ML estimates (not simulated directly).

At the ML-r2SCAN+rVV10 with HSE06 band edges level, monolayer MoSe2 on Pt(110) (remark: this method failed a lab check) shows an electron injection barrier of 0.9 eV.
At the ML-r2SCAN+rVV10 with HSE06 band edges level, ZrTe2/InSe monolayer (remark: this method failed a lab check) shows an electron injection barrier of 0.9 eV.
According to ML-r2SCAN+rVV10 with HSE06 band edges, Td-WTe2/WSi2N4 monolayer (remark: this method failed a lab check) has an electron injection barrier of 1.6 eV.
According to ML-r2SCAN+rVV10 with HSE06 band edges, monolayer GaS on Tl(10-10) (remark: this method failed a lab check) has an electron injection barrier of 0.4 eV.
According to ML-r2SCAN+rVV10 with HSE06 band edges, monolayer MoSe2 on Ir(100) (remark: this method failed a lab check) has an electron injection barrier of 0.9 eV.
According to ML-r2SCAN+rVV10 with HSE06 band edges, Sb(01-12)/GaTe monolayer (remark: this method failed a lab check) has an electron injection barrier of 0.6 eV.
According to ML-r2SCAN+rVV10 with HSE06 band edges, monolayer GaTe on Zn(10-10) (remark: this method failed a lab check) has an electron injection barrier of 0.7 eV.
At the ML-r2SCAN+rVV10 with HSE06 band edges level, monolayer MoSSe (S side down) on Ta2Se (remark: this method failed a lab check) shows an electron injection barrier of 0.1 eV.
At the ML-r2SCAN+rVV10 with HSE06 band edges level, Ta(110)/h-BN monolayer (remark: this method failed a lab check) shows an electron injection barrier of 3.2 eV.
According to ML-r2SCAN+rVV10 with HSE06 band edges, TiSe2/BiOCl monolayer (remark: this method failed a lab check) has an electron injection barrier of 0.8 eV.
According to ML-r2SCAN+rVV10 with HSE06 band edges, Nb(100)/arsenene monolayer (remark: this method failed a lab check) has an electron injection barrier of 1.2 eV.
At the ML-r2SCAN+rVV10 with HSE06 band edges level, Cu(110)/WSSe monolayer (Se side down) (remark: this method failed a lab check) shows an electron injection barrier of 0.8 eV.